Machine-learning estimates, not calculations

We ran surrogate HSE06 on interstitial C next to interstitial Mn in fluorite CeO2 (remark: shallow levels aren't counted) and found that its ε(+5/+3) referenced to the valence band edge is 2.08 eV.
When the As-on-W substitution as a nearest neighbour of substitutional Sc on the W site in bulk 2H-WSe2 is calculated with ML-predicted HSE06 (remark: shallow levels aren't counted), the transition level above valence band (-1/-2) is 0.94 eV.
We ran ML-estimated HSE06 on one C atom in an interstitial position next to Sb occupying one Si site in zircon-type HfSiO4 (remark: shallow levels aren't counted) and found that its ε(-3/-4) − E_V is 7.19 eV.
When one Si atom in an interstitial position and an extra F atom between lattice sites on neighbouring sites in α-quartz SiO2 in P3221 is calculated with ML-estimated HSE06 (remark: shallow levels aren't counted), the ε(-1/-2) above the valence band maximum is 7.54 eV.
When substitutional Si on the Sr sublattice beside a Ge atom occupying a Ti site in tetragonal SrTiO3 is calculated with ML-HSE06 (remark: shallow levels aren't counted), the (+2/0) level measured from the valence band maximum is 3.04 eV.
We ran ML-estimated HSE06 on a nearest-neighbor pair of a Cr interstitial and a Cl atom at an interstitial site in c-Si (remark: shallow levels aren't counted) and found that its +1/0 level, VBM-referenced is 0.99 eV.
We ran ML-predicted HSE06 on La substituting for C next to a Li atom at an interstitial site in 3C-SiC (remark: shallow levels aren't counted) and found that its thermodynamic +2/+1 level above the valence band is 0.92 eV.
We ran surrogate HSE06 on one K atom in place of a host B atom and the V_N defect side by side in bulk hexagonal BN (remark: shallow levels aren't counted) and found that its -1/-2 charge-state transition energy above the VBM is 5.32 eV.
When interstitial F next to interstitial F in sphalerite-type CdTe is calculated with ML-predicted HSE06 (remark: shallow levels aren't counted), the transition level above valence band (0/-2) is 0.67 eV.
When Sr on the Si sublattice next to a single Li interstitial in zircon, ZrSiO4 is calculated with ML-predicted HSE06 (remark: shallow levels aren't counted), the thermodynamic charge transition level (+1/0) from the valence band is 1.68 eV.
We ran estimated HSE06 on Be on La's site next to a vacancy of La in hexagonal La2O3 (remark: shallow levels aren't counted) and found that its -1/-2 charge-state transition energy above the VBM is 1.44 eV.
When Te on O's site next to interstitial Cu in α-Al2O3 is calculated with ML-HSE06 (remark: shallow levels aren't counted), the +2/+1 charge-state transition energy above the VBM is 2.89 eV.
We ran surrogate HSE06 on a Fe_Al substitution beside substitutional As on the N sublattice in wurtzite AlN (remark: shallow levels aren't counted) and found that its (+3/+2) level measured from the valence band maximum is 0.41 eV.
We ran ML-HSE06 on a nearest-neighbor pair of a Pt_C substitution and boron on the carbon site in diamond (C) (remark: shallow levels aren't counted) and found that its transition level above valence band (0/-1) is 2.81 eV.
We ran surrogate HSE06 on interstitial lithium beside a Cu_i interstitial in monoclinic HfO2 (remark: shallow levels aren't counted) and found that its 0/-2 thermodynamic level (from VBM) is 5.6 eV.
When Al in place of one Zr atom next to a Fe interstitial in monoclinic ZrO2 is calculated with ML-HSE06 (remark: shallow levels aren't counted), the +3/+2 level, VBM-referenced is 0.36 eV.